Estimated by a model fitted to DFT

We ran estimated r2SCAN+rVV10 on PtSe2(0001)/Re(0001) and found that its work of separation is 1.82 J/m².